triclinic Ce3Sb5P2Ir2Pd3 (P1) by ML-DFT (r2SCAN) -> incompressibility 104 GPa
rhombohedral cadmium chloride (0001)/rhombohedral Ba2NF(10-14) by ML-r²SCAN+rVV10 with HSE06 band edges -> VBO (CdCl2 − Ba2NF) -4.14 eV
tetragonal BaNaTeF (P4/nmm) by ML-r²SCAN+rVV10 -> average electron effective mass 0.50 m_e
monoclinic NiSbC3 (C2/m) by ML-r²SCAN+rVV10 -> free-carrier plasma frequency 3.11 eV
rhombohedral Y2Cu3Zn8Al6 (R-3m) by ML-DFT (r2SCAN) -> electron-phonon resistivity at 300 K 15.5 micro-ohm cm
cobalt–a-HfO2 interface, interfacial oxygen 7 nm⁻² by ML-DFT (r2SCAN) (remark: a learned potential made the glass; this method failed a lab check) -> effective gate work function φ_m,eff 5.30 eV
tetragonal SrTm2PtO5 (P4/mbm), at T = 300 K by ML-DFT (r2SCAN) -> κ_lat without phonon-isotope scattering 2.92 W/(m·K)
cubic Ba4Fe6O13 (I-43m) by ML-r²SCAN+U -> estimated bandgap energy 2.82 eV
triclinic Zn3Ga3Al2 (P-1) by ML-DFT (r2SCAN) -> modulus of rigidity (G) 15.4 GPa
ZnMoN2 (P63mc), Zn migration by the interstitial mechanism, path: the easiest by ML-r²SCAN on a learned potential's paths -> E_m 0.49 eV
a-La0.8Mg0.2O1.4 on a gallium nitride substrate by ML-r²SCAN with hybrid band edges (remark: a learned potential made the glass; this method failed a lab check) -> CBO (La0.8Mg0.2O1.4 − GaN) 1.68 eV
orthorhombic Ca3Sc6AlGa2O3 (Pmm2) by ML-DFT (r2SCAN) -> incompressibility 75 GPa
Ge(TeO3)2 (P21/c), interstitial H by ML-r²SCAN with HSE06 band edges (remark: further charges may be stable) -> donor level (+/0) above E_v 3.64 eV
hexagonal ruthenium monoboride (RuB) (P-6m2), (0001) surface plane by an ML model of the study of adsorption in HSE06+D4 (starting from r²SCAN's structures) -> energy of adsorption of COOH from the D4-corrected HSE06 hybrid functional -2.23 eV
tetragonal Sr2BMo7C2 (I4_1md) by ML-DFT (r2SCAN) -> estimated bandgap energy 0.00 eV
interface between Pd3B and aluminum nitride (0001) by ML-DFT (r2SCAN) -> areal energy density of the interface 1.88 J/m2
orthorhombic Y3BS6 (Cmc2_1), V_Y center by ML-DD-RSH-CAM (remark: further charges may be stable) -> acceptor level (0/-) above E_v 1.17 eV
cubic Ba2CePbO6 (111) surface (Fm-3m), from the bulk band edges by ML-hybrid DFT (HSE06) -> ionization energy 5.29 eV
monoclinic Ca3Ge6O9P4 (Cm) by ML-DFT (r2SCAN) -> average lattice thermal conductivity κ_L at 300 K without isotope scattering (Boltzmann transport equation, r2SCAN) 1.53 W/(m·K)
tetragonal HfFe2Si2 (I4/mmm), paired Fe-on-Si and Si-on-Fe antisites, charge: 0 by ML-DFT (r2SCAN) -> formation energy of a close antisite pair 2.43 eV
tetragonal LiFe2GaO4 (I-42m) by ML-hybrid DFT (HSE06) -> E_f -1.77 eV atom⁻¹
rhombohedral Ca2NiIn (R3m) by ML-DFT (r2SCAN) -> electron-phonon resistivity at 300 K 27.8 micro-ohm cm
crystalline Zr3WC4 on amorphous Al2O3 by ML-DFT (r2SCAN) (remark: a learned potential made the glass) -> work per unit area to separate the interface without relaxation 1.38 J/m2
orthorhombic Cd7ZnS8 (023) surface (Cmcm), from the bulk band edges by ML-hybrid DFT (HSE06) -> ionization energy 6.66 eV
AlAs0.1875P0.8125/In0.0625Ga0.9375As on AlAs0.4375P0.5625(001) by ML-HSE06+SOC (remark: this method failed a lab check) -> CBO (In0.0625Ga0.9375As − AlAs0.1875P0.8125) 0.28 eV
interface between Ni5Ga3 and germanium(001) by ML-DFT (r2SCAN) -> areal energy density of the interface 0.87 J/m2
tetragonal KRu4Si2As2 (001) surface (P4/mmm) by ML-DFT (r2SCAN) -> E_vac − E_F 1.48 eV
glassy Si18P17N65 (at.%) by ML-DFT (r2SCAN) (remark: a learned potential made the glass; the modulus is about 15% above a fully relaxed glass's) -> elastic modulus 202 GPa
orthorhombic Ca2Al (101) surface (Pnma) by ML-DFT-PBEsol -> E_vac − E_F 2.99 eV
largely disordered NiFe–a-Al2O3 interface, interfacial oxygen 7 nm⁻² by ML-DFT (r2SCAN) (remark: a learned potential made the glass; this method failed a lab check) -> effective gate work function φ_m,eff 5.69 eV
rhombohedral Zn4In3AlP4Te4 (10-11) surface (R3m) by an ML model of the study of adsorption in HSE06+D4 (starting from r²SCAN+rVV10's structures) -> S* adsorption energy ΔE_ads (hybrid DFT, HSE06+D4) -0.46 eV
amorphous W51Zr49 by ML-DFT (r2SCAN) (remark: a learned potential made the glass; the modulus is about 15% above a fully relaxed glass's) -> elastic modulus 108 GPa